Values estimated by a neural network for known or invented materials (not simulated directly).

Bi1 Ca1 O6 Sr1 Y1 (No. 7) by ML-DFT (r2SCAN) -> max. energy harvesting FoM 0.56 GPa
Ru6 Sn1 Ta5 (No. 10) by ML-DFT (r2SCAN) -> interband imaginary permittivity ε″ at 1.5 eV 28.7
Ir2 Pd1 Zn2 (No. 139) by ML-DFT (r2SCAN) -> E_coh 4.47 eV atom⁻¹
RhAl2Sn4Si2 (Cmmm) by ML-DFT (r2SCAN) -> ħω_p (intraband, unscreened) 4.98 eV
Si3Sn3IrRuO16 (Cmmm), Si vacancy, in the growth that favours it most by ML-r²SCAN with HSE06 band edges (remark: further charges may be stable) -> formation energy at the VBM for charge state +2 5.28 eV
Zr5Ti6Mo2 (Pm-3m) by ML-DFT (r2SCAN) -> interband imaginary permittivity ε″ at 0.75 eV 65
Cl6 Ge1 Li1 Ti1 (No. 5) by ML-r²SCAN+U+rVV10 shifted to the HSE06 gap -> Abbe no. 12.7
As6 Bi1 Li3 Se12 (No. 147) by ML-r²SCAN+rVV10 shifted to the HSE06 gap -> optical constant n at 589 nm 3.93
YMgCrPt (Cmcm) by ML-DFT (r2SCAN) -> hyperbolic spectral bandwidth Δ(ħω) 0.000 eV
BiCoO3 (P-1) by ML-r²SCAN+U+rVV10 -> largest atom-resolved magnetic moment 2.97 μ_B
Rh1 V1 (No. 129) by ML-DFT (r2SCAN) -> quasi-static Q_LSPR (−ε1/ε2) at 633 nm 0.12
As4 Eu2 Fe1 Mn3 (No. 164) by ML-DFT (r2SCAN) -> E_coh 3.85 eV atom⁻¹